Wherever a method is named below, the value is a machine-learned estimate of what it would give, not a calculation or measurement. Some random noise has been added.

Turning to the K(110)/LaAlO3(11-20) junction incorporating 8.2 atoms/nm² of Cl (remark: this method failed a lab check: a work of adhesion's change between two substrates), the surrogate r2SCAN+rVV10 work of separation amounts to about 0.4 J/m2.
We consider Ag(111) on Ni2Si(210) with N at 5.6 atoms per nm² trapped beneath the film (remark: not checked against measurements), for which the surrogate r2SCAN relaxed work of separation (cost per unit area of detaching the film, with the impurity on the more favourable face) is 0.9 J/m2.
System: the Zn(0001)/rutile-structured TiO2(110) interface after the addition of H impurities at 7.8e14 cm⁻² (remark: this method failed a lab check: a work of adhesion's change between two substrates); functional: surrogate r2SCAN+rVV10; relaxed work of adhesion: 0.3 J/m2.
If surrogate r2SCAN is used for a layer of Bi(0001) on a substrate of WO3(001) with an amount of S equivalent to 1.67 ML sandwiched between them (remark: not checked against measurements), the resulting work of separation after relaxation is 0.04 J/m2.
Checked the surrogate r2SCAN impurity-modified work of separation for Zn(0001) on HfSi(111) with 13.5 atoms of C per square nanometre where the two meet (remark: not checked against measurements) and got about 0.79 J/m2.
Method: surrogate r2SCAN; property: interfacial work of separation (both surfaces relaxed, impurity retained by the one that binds it more strongly); structure: Al(111) on MoSi2(101) with 1.2e15 B atoms per square centimetre trapped beneath the film (remark: not checked against measurements); value: 1.5 J/m2.
Turning to Y-terminated YB2(11-21) covered first with 13.2 Cl atoms per square nanometre and then with NiAl(110) (remark: this method has passed no lab check, and failed one on pairs that react), the surrogate r2SCAN+rVV10 work of separation amounts to 0.3 J/m2.
The relaxed work of separation (impurity left on the energetically preferred surface) for the Rh(001)/LaPO4(010) interface with Cr at an areal density of 12.8 nm^-2 (remark: this method failed a lab check: a work of adhesion's change between two substrates), according to surrogate r2SCAN+rVV10, is 1.2 J/m2.
We consider Ag(111) deposited over a sheet density of 1.2e15 F atoms per cm² on NiSi2(111) (remark: this method has passed no lab check, and failed one on pairs that react), for which the surrogate r2SCAN+rVV10 impurity-modified work of separation is 0.5 J/m2.
Note on the Ag(111)/LaAlO3(10-14) stack with 11.1 B atoms per square nanometre between the layers (remark: this method failed a lab check: a work of adhesion's change between two substrates): interfacial work of separation with surrogate r2SCAN+rVV10 is about 1.2 J/m2.
Surrogate r2SCAN puts the work of separation for Al3Sc(111) in contact with C49-structured TiSi2(111) across an interface containing a sheet density of 2.9e14 N atoms per cm² (remark: not checked against measurements) at 1.59 J/m2.
Applied to the Sb(0001)/CoSi2(111) interface after the addition of Cl at 9.1 atoms per nm² (remark: not checked against measurements), surrogate r2SCAN gives the relaxed separation work (lower of the values for leaving the impurity on the film or on the substrate) as about 0.2 J/m2.
In surrogate r2SCAN, the work of separation after relaxation associated with Mo(110) bonded to LiF(001) with an amount of H equivalent to 2/3 ML in between (remark: not checked against measurements) is about 0.2 J/m2.
Question: For the interface between Ag(111) and MgAl2O4(001) containing Si at an areal density of 7.7 nm^-2 (remark: not checked against measurements), what is the work of separation in surrogate r2SCAN? Answer: 0.1 J/m2.
For the In(101)/Al-terminated AlB2(0001) boundary decorated with S at 0.86 monolayer coverage (remark: this method has passed no lab check, and failed one on pairs that react), we find the surrogate r2SCAN+rVV10 relaxed work of adhesion to be about 0.3 J/m2.
In this work, the relaxed work of separation (cost per unit area of detaching the film, with the impurity on the more favourable face) for Ta(110) in contact with AlF3(10-10) across an interface containing Ti at 10.0 atoms per nm² (remark: this method failed a lab check: a work of adhesion's change between two substrates) at the surrogate r2SCAN+rVV10 level is 1.9 J/m2.
The relaxed separation work for Pt(111) deposited over an amount of Al equivalent to 0.47 ML on baddeleyite-structured ZrO2(001) (remark: this method failed a lab check: a work of adhesion's change between two substrates), according to surrogate r2SCAN+rVV10, is 2.4 J/m2.
